Machine-learning estimates, not calculations

Formula & Method & Remark & Work of separation [J/m²] \\
\hline
P63/mmc Lu(0001) on Pm-3m ZrRu(110) & surrogate r2SCAN+rVV10 & - & 3.48 \\
C15 ScNi₂(111) grown on hexagonal ScB₂(101̄1) & surrogate r2SCAN+rVV10 & - & 3.77 \\
C40 NbGe₂(0001) grown on orthorhombic Zr₃AlN(001) & surrogate r2SCAN+rVV10 & - & 3.2 \\
orthorhombic Ta₃N₅(110) grown on α-SnWO₄(010) & surrogate r2SCAN+rVV10 & - & 0.5 \\
trigonal Co₂AlSi₂(011̄1) grown on cubic ZrB₁₂(100) & surrogate r2SCAN+rVV10 & - & 2.93 \\
tetragonal TiAl(101) grown on orthorhombic Y₄C₅(010) & surrogate r2SCAN+rVV10 & - & 3.12 \\
hexagonal MnBi(101̄0) grown on η′-Cu₆Sn₅(001) & surrogate r2SCAN+rVV10 & - & 1.48 \\
tetragonal MoSi₂(001) grown on tetragonal Ti₅Si₄(001) & surrogate r2SCAN+rVV10 & - & 3.57 \\
tetragonal Fe₂B(001) grown on tetragonal TiGa₃(112) & surrogate r2SCAN+rVV10 & - & 4.18 \\
Fm-3m Ag(100) on Fd-3m MgRh2O4(110) & surrogate r2SCAN+rVV10 & this method failed a lab check: work of separation & 2.09 \\
cubic SrZrO₃(110) grown on rhombohedral CuAlO₂(011̄2) & surrogate r2SCAN+rVV10 & - & 1.6 \\
Fm-3m Al(110) on P42/ncm AuI(001) & surrogate r2SCAN+rVV10 & this method failed a lab check: work of separation & 0.35 \\
TiSi₂(001) (Cmcm) grown on tetragonal WB(001) & surrogate r2SCAN+rVV10 & - & 3.37 \\
Pm-3n Nb3Au(110) on Pm-3m ErMg(100) & surrogate r2SCAN+rVV10 & - & 3.32 \\
HfO₂(001) (baddeleyite structure)–Pd(111) interface & surrogate r2SCAN+rVV10 & this method failed a lab check: a work of adhesion's change between two substrates & 1.35 \\
Pm-3m Ni3Si(100) on Fm-3m TaN(100) & surrogate r2SCAN+rVV10 & - & 3.62 \\
tetragonal Ta₂Se(001) grown on orthorhombic NiSi(001) & surrogate r2SCAN+rVV10 & - & 0.93 \\
γ′-Cu₃Al(021) grown on orthorhombic ZrPtGe(001) & surrogate r2SCAN+rVV10 & - & 3.16 \\
tetragonal Ta₂B(101) grown on MAX-phase Ti₂GaN(0001) & surrogate r2SCAN+rVV10 & - & 4.57 \\
rhombohedral RbDyS₂(0001) grown on cubic CdS(111)A & surrogate r2SCAN+rVV10 & - & 0.34 \\
hexagonal Hf(101̄0) grown on rhombohedral Ga₂O₃(011̄2) & surrogate r2SCAN+rVV10 & this method failed a lab check: work of separation & 3.77 \\
P-6m2 TaN(10-11) on P63/mmc MnAs(10-10) & surrogate r2SCAN+rVV10 & - & 2.55 \\
P21/m Pt6Si5(001) on Pnma SrV2O6(100) & surrogate r2SCAN+rVV10 & this method failed a lab check: work of separation & 1.04 \\
cubic Mo₃Si(100) grown on tetragonal InGaSb₂(100) [zincblende (110)] & surrogate r2SCAN+rVV10 & this method failed a lab check: work of separation & 2.5 \\